# Machine-learning estimates for materials that may not exist

At the ML-HSE06 hybrid DFT level, a (001) slab of RuRhCa2O6 (P2_1/c, monoclinic) (from the bulk band edges) shows an ionisation energy of 4.89 eV.
At the ML-HSE06 hybrid DFT level, a (12-1) slab of Si37GeC27 (P2_1/m, monoclinic) (from the bulk band edges) shows an ionisation energy of 5.08 eV.
At the ML-HSE06 hybrid DFT level, the (01-12) surface of GaBO3 (R-3c) (from the bulk band edges) shows an ionisation energy of 9.84 eV.
According to ML-HSE06 hybrid DFT, the (10-2) surface of MgSb2Se4 (C2/m) (from the bulk band edges) has an ionisation energy of 5.33 eV.